Machine-learning estimates, not calculations

When NbN(10-10) [P-6m2] on a BaSnF6(11-20) [R-3] substrate is calculated with estimated r²SCAN+rVV10 (remark: this method failed a lab check: work of separation), the work of separation per unit area is 0.5 J m-2. We ran estimated r²SCAN+rVV10 on Fm-3m Co2MnSi(111) on P6/mmm VB2(10-11) and found that its work of separation per unit area is 4 J m-2. We ran estimated r²SCAN+rVV10 on Pt(111) on LaGaO3(010) (orthorhombic perovskite structure) (remark: this method failed a lab check: a work of adhesion's change between two substrates) and found that its interface separation energy is 2 J m-2. We ran estimated r²SCAN+rVV10 on YCu5(11-21) [P6/mmm] on a Nb4N5(100) [I4/m] substrate and found that its work of separation per unit area is 2.3 J m-2. We ran estimated r²SCAN+rVV10 on an Au(001)/tugarinovite-type MoO2(100) stack (remark: this method has passed no lab check, and failed one on pairs that react) and found that its interface separation energy is 1.1 J m-2. When CdF2(111) [Fm-3m] on a MoS2(0001) [P63/mmc] substrate is calculated with estimated r²SCAN+rVV10, the work of separation per unit area is 0.3 J m-2. We ran estimated r²SCAN+rVV10 on F-43m GaAs(111)B on R-3m RbHoS2(0001) and found that its work of separation per unit area is 0.6 J m-2. We ran estimated r²SCAN+rVV10 on Y3Ge4(001) [Cmcm] on a CaZn2P2(0001) [P-3m1] substrate (remark: this method failed a lab check: work of separation) and found that its work of separation per unit area is 1.4 J m-2. When Zr2Ni(211) [I4/mcm] on an Ir4Si5(001) [P21/m] substrate is calculated with estimated r²SCAN+rVV10, the work of separation per unit area is 4.3 J m-2. When PtSn(10-10) [P63/mmc] on a TaGe2(10-10) [P6222] substrate is calculated with estimated r²SCAN+rVV10, the work of separation per unit area is 2.1 J m-2. When TaAs(001) [I41md] on a SrNb6O16(010) [Amm2] substrate is calculated with estimated r²SCAN+rVV10 (remark: this method failed a lab check: work of separation), the work of separation per unit area is 2.9 J m-2. When Hf2S(0001) [P63/mmc] on a SnTe(111) [Fm-3m] substrate is calculated with estimated r²SCAN+rVV10 (remark: this method failed a lab check: work of separation), the work of separation per unit area is 2.8 J m-2. When Im-3m Fe(110) on Fd-3m PrMg2(110) is calculated with estimated r²SCAN+rVV10, the work of separation per unit area is 3 J m-2. When TaSi2(10-10) [P6422] on a LuNbO4(22-1) [C2/c] substrate is calculated with estimated r²SCAN+rVV10 (remark: this method failed a lab check: work of separation), the work of separation per unit area is 1.6 J m-2. When GeTe(110) [Fm-3m] on a BiOI(001) [P4/nmm] substrate is calculated with estimated r²SCAN+rVV10, the work of separation per unit area is 0.3 J m-2. We ran estimated r²SCAN+rVV10 on LaYO3(001) [Pnma] on a CdS(110) [F-43m] substrate and found that its work of separation per unit area is 1 J m-2.